ZnCdCu2Ni2Sn2Te8 [P-1], temperature: 300 by ML-r²SCAN → direction-averaged phonon thermal conductivity of the isotopically pure crystal at 300 K from the Boltzmann transport equation with r2SCAN 1.61 W m⁻¹ K⁻¹
bilayer TaSn2Te2 by ML-r2SCAN+rVV10 (remark: this method failed a lab check) → energy per unit area required to separate the layers 0.372 J/m2
triclinic C15H11F2NO [P-1] by ML-r2SCAN+rVV10 → m_h* 9.6 m_0
orthorhombic ZnNbO3·H2O [P2_12_12_1], at 300 K by ML-r²SCAN → isotopically pure κ_ph 3.07 W m⁻¹ K⁻¹